Machine-learning estimates, not calculations

We ran estimated HSE06 on the Al_C-As_Si complex in 4H-SiC and found that its fixed-charge binding energy for Al_C(+1) + As_Si(+1) → Al_C–As_Si(+2) is 0.33 eV. We ran estimated HSE06 on interstitial F directly beside the Mo-on-Hf substitution in monoclinic HfO2 (space group P21/c) and found that its binding energy (positive if they attract) (Mo_Hf(0) + F_i(-1) → Mo_Hf–F_i(-1)) is 0.07 eV. We ran ML-estimated HSE06 on a nickel interstitial beside hafnium in place of one zirconium atom in monoclinic ZrO2 and found that its energy gain upon Hf_Zr(0) + Ni_i(+3) → Hf_Zr–Ni_i(+3) is -0.02 eV.